Machine-learning estimates, not calculations

{"formula": "α-quartz SiO2", "case": "Ga_Si-Se_O pair", "xc": "surrogate HSE06", "remark": "shallow levels aren't counted", "energy of the 0/-1 transition above the valence band top [eV]": 3.17}
{"formula": "4H-SiC", "sg": "P63mc", "case": "Br_C-P_Si complex", "xc": "estimated HSE06", "remark": "shallow levels aren't counted", "E(+1/0) − E_VBM [eV]": 2.43}
{"formula": "α-Al2O3", "case": "B_Al-Li_Al pair", "xc": "ML-estimated HSE06", "remark": "shallow levels aren't counted", "ε(0/-1) above the valence band maximum [eV]": 1.43}
{"formula": "monoclinic ZrO2", "case": "Hf on Zr's site next to Se on O's site", "xc": "surrogate HSE06", "remark": "shallow levels aren't counted", "ε(0/-1) − E_V [eV]": 5.11}
{"formula": "monoclinic HfO2", "case": "interstitial Mn atom directly beside a single O interstitial", "xc": "estimated HSE06", "remark": "shallow levels aren't counted", "transition level above valence band (-2/-3) [eV]": 4.81}
{"formula": "hafnon, HfSiO4", "case": "Ba_Si-Ta_Si pair", "xc": "surrogate HSE06", "remark": "shallow levels aren't counted", "transition level for -1/-2 relative to the VBM [eV]": 6.09}
{"formula": "diamond cubic Si", "case": "complex formed by gold on a lattice site and vanadium on a lattice site", "xc": "ML-hybrid DFT (HSE06)", "remark": "shallow levels aren't counted", "transition level above valence band (0/-1) [eV]": 0.74}
{"formula": "Hf0.5Zr0.5O2 in hafnia's polar orthorhombic form, with Hf and Zr in alternate (001) planes", "case": "Be on Hf's site next to Y on Hf's site", "xc": "estimated HSE06", "remark": "shallow levels aren't counted", "(+1/0) level measured from the valence band maximum [eV]": 0.79}
{"formula": "cubic Sc2O3", "case": "P substituting for O with Se substituting for O as its nearest neighbour", "xc": "surrogate HSE06", "remark": "shallow levels aren't counted", "+5/+3 thermodynamic level (from VBM) [eV]": 2.06}
{"formula": "wurtzite GaN", "sg": "P63mc", "case": "nearest-neighbour configuration of substitutional Cl on the N site and one Sn atom in place of a host Ga atom", "xc": "ML-HSE06", "remark": "shallow levels aren't counted", "transition level above valence band (+3/+1) [eV]": 2.13}
{"formula": "InGaZnO4", "sg": "P2/m", "case": "first-neighbour pair formed by an extra O atom between lattice sites and one Al atom in place of a host In atom, an ordered alloy", "xc": "surrogate HSE06", "remark": "shallow levels aren't counted", "transition level above valence band (+1/0) [eV]": 0.89}
{"formula": "sinoite (Si2N2O)", "case": "Y-on-Si substitution adjacent to the C_i defect", "xc": "ML-predicted HSE06", "remark": "shallow levels aren't counted", "ε(+1/0) − E_V [eV]": 1.96}
{"formula": "bixbyite Y2O3", "case": "nearest-neighbor pair of a germanium atom occupying an yttrium site and carbon in place of one oxygen atom", "xc": "ML-estimated HSE06", "remark": "shallow levels aren't counted", "transition level above valence band (+7/+5) [eV]": 1.35}
{"formula": "wurtzite AlN", "case": "substitutional Si on the N sublattice next to a Be interstitial", "xc": "ML-estimated HSE06", "remark": "shallow levels aren't counted", "position of the +2/+1 level above the VBM [eV]": 1.1}
{"formula": "beta-Si3N4", "case": "Na_Si-Nb_Si complex", "xc": "estimated HSE06", "remark": "shallow levels aren't counted", "transition level above valence band (-3/-4) [eV]": 5.7}
{"formula": "anatase TiO2", "sg": "I41/amd", "case": "nearest-neighbour pair of substitutional Se on the O site and the Cu_i defect", "xc": "ML-estimated HSE06", "remark": "shallow levels aren't counted", "location of ε(+4/+2) above the valence band edge [eV]": 1.67}
{"formula": "c-In2O3", "case": "P_In-V_O complex", "xc": "ML-estimated HSE06", "remark": "shallow levels aren't counted", "+4/+2 ionization level above the VBM [eV]": 1.85}
{"formula": "cuprite Cu2O", "case": "C on Cu's site next to Ga on O's site", "xc": "estimated HSE06", "remark": "shallow levels aren't counted", "+2/0 charge-state transition energy above the VBM [eV]": 0.85}
{"formula": "cubic diamond (C)", "case": "complex of substitutional P on the C sublattice and Sb substituting for C", "xc": "estimated HSE06", "remark": "shallow levels aren't counted", "transition level for +2/+1 relative to the VBM [eV]": 2.98}
{"formula": "cubic BN", "case": "interstitial Cl next to interstitial Cl", "xc": "ML-estimated HSE06", "remark": "shallow levels aren't counted", "0/-1 ionization level above the VBM [eV]": 4.84}
{"formula": "hexagonal GeO2", "case": "N on O's site next to Zr on Ge's site", "xc": "estimated HSE06", "remark": "shallow levels aren't counted", "thermodynamic +4/+3 level above the valence band [eV]": 0.18}
{"formula": "zinc-blende ZnSe", "case": "N on Se's site next to Si on Se's site", "xc": "ML-estimated HSE06", "remark": "shallow levels aren't counted", "ε(+1/-1) referenced to the valence band edge [eV]": 0.73}
{"formula": "zinc-blende GaAs", "case": "F on As's site next to Mn on Ga's site", "xc": "ML-HSE06", "remark": "shallow levels aren't counted", "ε(0/-1) − E_V [eV]": 1.04}
{"formula": "tetragonal SrTiO3", "case": "one Zn atom in place of a host Sr atom paired with one Ag atom in place of a host Sr atom at nearest-neighbour distance", "xc": "ML-HSE06", "remark": "shallow levels aren't counted", "-1/-3 level, VBM-referenced [eV]": 3.35}